The following values are all machine-learning estimates of the named functional's results, rather than calculations or measurements. Some random noise has been added.

System: the O interstitial with the Be-on-Ge substitution as its nearest neighbour in Ge; functional: ML-predicted HSE06; neutral-state binding energy: 1.07 eV.
For the first-neighbour pair formed by a single S atom replacing Ge and substitutional Ti on the Ge site in Ge (remark: all defects neutral), we find the ML-predicted HSE06 defect-pair binding energy to be about 2.03 eV.
If you need the binding energy (separated minus paired, all defects neutral) for a complex of the Ru-on-Si substitution and interstitial Li at nearest-neighbour separation in SiGe, ML-predicted HSE06 gives 1.2 eV.
Our ML-predicted HSE06 estimate of the defect-pair binding energy (all species neutral, positive for attraction) for substitutional Li on the Ge site immediately neighbouring N occupying one Ge site in SiGe, ordered as zinc blende (the real alloy is random) is 1.6 eV.
The ML-predicted HSE06 value of the neutral-state binding energy for the first-neighbour pair formed by the Re_Si substitutional defect and Ge on a host lattice site in Si is 0.2 eV.
In the ML-predicted HSE06 description of the nearest-neighbour pair of In substituting for Ge and the Nb-on-Si substitution in SiGe, ordered as zinc blende (the real alloy is random), the neutral-pair binding energy is 0.6 eV.
For the binding energy (drop in energy from two distant neutral defects to one neutral pair) of Fe at an interstitial site directly beside substitutional vanadium on the Si site in SiGe, ordered as zinc blende (the real alloy is random), ML-predicted HSE06 yields 1.7 eV.
Modelling SiGe, ordered as zinc blende (the real alloy is random) containing N occupying one Ge site and the Zr interstitial as nearest neighbours (remark: all defects neutral) with ML-predicted HSE06, one finds that the defect-defect binding energy is 2.91 eV.
For Ga on the Ge sublattice immediately neighbouring one Ag atom in an interstitial position in germanium, the ML-predicted HSE06 neutral-pair binding energy is 1.0 eV.
At the ML-predicted HSE06 level, the neutral-pair binding energy (positive when the pair is more stable than its separate neutral parts) for substitutional Pt as a nearest neighbour of the Ta_i defect in Ge (Fd-3m) is 2.0 eV.
Question: For a vacancy with one P and two Be on neighbouring lattice sites in Si, what is the total binding energy (neutral cluster relative to all its separate neutral parts, positive if bound) in ML-predicted HSE06? Answer: about 4.6 eV.
The entry for the nearest-neighbour configuration of an extra H atom between lattice sites and a single In atom replacing Si in SiGe, ordered as zinc blende (the real alloy is random) records the ML-predicted HSE06 pair binding strength (energy by which the neutral pair lies below its separate neutral constituents) as 1.9 eV.
